Surrogate-model predictions

Q: What does ML-predicted hybrid DFT (HSE06) give for the silicon–hydrogen complex (Si_O–H_i) in monoclinic hafnium oxide (P2_1/c)?
A: The binding energy (Si_O[2+] + H_i[1+] ⇌ (Si_O-H_i)[3+], positive means attraction) is 0.73 eV.

Task: estimate the estimated hybrid DFT (HSE06) result for the carbon–chlorine complex (C_Al–Cl_i) in α-alumina.
Answer: binding energy (C_Al[2-] + Cl_i[1-] ⇌ (C_Al-Cl_i)[3-], positive means attraction) 2.19 eV

Q: What does ML-estimated hybrid DFT (HSE06) give for Sn on Si's site next to interstitial Fe in diamond cubic Si (Fd-3m)?
A: The binding energy (EF at midgap, positive means attraction) is 0.04 eV.

Task: estimate the ML-predicted hybrid DFT (HSE06) result for the fluorine–carbon complex (F_C–C_i) in 4H-silicon carbide.
Answer: binding energy (F_C[1+] + C_i[2-] ⇌ (F_C-C_i)[1-], positive means attraction) 4.81 eV

Q: What does ML-predicted hybrid DFT (HSE06) give for the hafnium–chlorine complex (Hf_Ga–Cl_i) in gallium nitride?
A: The binding energy (Hf_Ga[1+] + Cl_i[1+] ⇌ (Hf_Ga-Cl_i)[2+], positive means attraction) is -0.13 eV.

Q: What does ML-hybrid DFT (HSE06) give for the aluminum–tellurium complex (Al_Ga–Te_O) in β-gallium oxide (C2/m)?
A: The binding energy (Fermi level at the host's own trapped hole's level, positive means attraction) is 0.5 eV.